Crystal  Space group  System  Method  Remark  Result
In0.5625Al0.0625Ga0.375As/AlSb heterojunction on a (110) GaSb substrate  -  -  ML-HSE06 + SOC  this method failed a lab check  electron barrier from the first layer into the second 1.4 eV
crystalline W3ZrC4/a-HfO2 gate stack  -  -  ML-DFT (r2SCAN)  a learned potential made the glass  unrelaxed work of separation 1.8 J/m²
a-SiO2–Al2O3–TiO2 (60.6 mol% SiO2, 29 mol% Al2O3, 10.3 mol% TiO2)  -  -  ML-DFT (r2SCAN)  a learned potential made the glass  estimated gap with tail states 3.2 eV
a-Ge15Te61Se24 (at.%)  -  -  ML-r2SCAN+rVV10  a learned potential made the glass  Young's modulus 18 GPa
CuMn(WO3)2  C2/m  -  ML-hybrid DFT (HSE06)  -  estimated band gap 1.8 eV
Li2ZnF4  Fd-3m  -  ML-DFT (r2SCAN)  without LO-TO splitting  highest zone-center phonon frequency 543 cm⁻¹
monoclinic Ba2BiSbO6  -  point defect Sn(Sb), in the growth that favours it most  ML-r2SCAN with HSE06 band edges  further charges may be stable  formation energy with Fermi level in mid gap -0.4 eV
largely disordered IrMg on amorphous ZrO2 with 4.5 O/nm² between them  -  -  ML-DFT (r2SCAN)  a learned potential made the glass  unrelaxed work of separation 4.3 J/m²